Estimates from a network trained on simulations (not calculations).

With ML-r2SCAN+rVV10 with HSE06 band edges, we obtain for CuAu(101) on LaGaO3(010) (orthorhombic perovskite structure) a Φ<sub>Bn</sub> of 3.16 eV.

With ML-DFT-r2SCAN, we obtain for the Zn–V exchange defect in CaLa<sub>2</sub>V<sub>3</sub>Zn<sub>3</sub> (F-43m, #216) (charge: 0) an energy required to interchange two atoms on nearby lattice sites of -0.04 eV.

With ML-r2SCAN with HSE06 band edges, we obtain for ZrOs<sub>2</sub> on GaSb(110) (remark: this method failed a lab check) a Φ<sub>Bn</sub> of 0.23 eV.

With ML-DFT-r2SCAN, we obtain for Pd<sub>3</sub>Ir<sub>4</sub>Mo (103) (P4/mmm, #123) a vacuum work function of 5.09 eV.

With ML-DFT-HSE06, we obtain for the chlorine vacancy (V<sub>Cl</sub>) in Cs<sub>3</sub>Bi<sub>2</sub>Cl<sub>9</sub> (cesium nonachlorodibismuthate) (P-3m1, #164) (remark: further charges may be stable) a (0/-) defect level above the top of the valence band of 3.27 eV.

With ML-DFT-HSE06, we obtain for NaMg(CO<sub>3</sub>)(OH) (Pc, #7) an estimated band gap E<sub>g</sub> of 6.55 eV.

With ML-DFT-HSE06, we obtain for lanthanum replacing gallium (La<sub>Ga</sub>) in Zn<sub>2</sub>GaO<sub>2</sub>N (Cmc2<sub>1</sub>, #36) (remark: further charges may be stable) a (+/0) defect level above the top of the valence band of 0.50 eV.

With ML-DFT-PBEsol, we obtain for Sc<sub>4</sub>CS (C2/m, #12) an estimated band gap E<sub>g</sub> of 0.00 eV.